Machine-learning estimates, not calculations

Tl(0001) on HfC(001) (rock salt structure) / ML-predicted r²SCAN+rVV10 (remark: this method has passed no lab check, and failed one on pairs that react) / interfacial work of separation: 1.16 J/m2
antifluorite sodium oxide (110) on a cubic lanthanum hafnate (110) substrate / ML-predicted r²SCAN+rVV10 / interfacial work of separation: 1.25 J/m2
orthorhombic Pd3Te2(110) on a cubic zinc sulfide (111)A substrate / ML-predicted r²SCAN+rVV10 (remark: this method failed a lab check: work of separation) / interfacial work of separation: 1.14 J/m2
cubic lanthanum tristannide (100) on a cubic niobium monoxide (100) substrate / ML-predicted r²SCAN+rVV10 / interfacial work of separation: 2.58 J/m2